1. orthorhombic ytterbium ferrite (space group Pnna), O_i center: ML-HSE (remark: further charges may be stable) ε(0/+) − E_v 0.5 eV
2. MgS/In0.625Al0.375As0.375P0.625 on InP(110): ML-HSE06+SOC (remark: this method failed a lab check) valence band offset of MgS with respect to In0.625Al0.375As0.375P0.625 -1.9 eV
3. BaAuIn2 (space group Cmcm): ML-r²SCAN plasma frequency ω_p 3.8 eV
4. a-Y0.2C0.63N0.07H0.1 (ρ = 2.579 g/cm³): ML-r2SCAN+rVV10 (remark: a learned potential made the glass) Young's modulus 221 GPa
5. amorphous SiO2/HfO2 with an oxide layer of 50% Dy and 50% Po: ML-r²SCAN (remark: a learned potential made the glass; this method failed a lab check; the HfO2 is largely crystalline) Vth change -0.72 V
6. P42/nmc Nb4O5(100) on R-3m Bi2Se3(0001): ML-r2SCAN+rVV10 with HSE06 band edges (remark: this method failed a lab check) E_c − E_F at the interface -0.7 eV
7. MoSe2 (0001)/tetragonal BaTiO3 (100), fit 3: ML-r2SCAN+rVV10 (remark: this method failed a lab check) work of separation per unit area 0.5 J/m^2
8. WSi2 on N-terminated diamond(001): ML-r2SCAN with HSE06 band edges (remark: this method failed a lab check) E_c − E_F at the interface 3.2 eV
9. Si0.25Ge0.75/AlP0.8125Sb0.1875 heterostructure, strained to Si0.5Ge0.5 (001): ML-HSE06+SOC (remark: this method failed a lab check) conduction band offset of AlP0.8125Sb0.1875 with respect to Si0.25Ge0.75 -0.4 eV
10. trigonal TiAl2La2SrO9 (space group P3c1): ML-HSE predicted band gap E_g 4.7 eV
11. β-Al0.75Ga1.25O3/β-Al0.75In0.25GaO3 heterostructure, strained to β-In0.25Ga1.75O3 (010): an ML model of a dielectric-dependent hybrid+SOC (remark: this method failed a lab check) conduction band offset of β-Al0.75In0.25GaO3 with respect to β-Al0.75Ga1.25O3 -0.2 eV
12. P-6m2 MoC(10-10) on P-3m1 MgI2(0001): ML-r2SCAN+rVV10 with HSE06 band edges (remark: this method failed a lab check) E_c − E_F at the interface 2.6 eV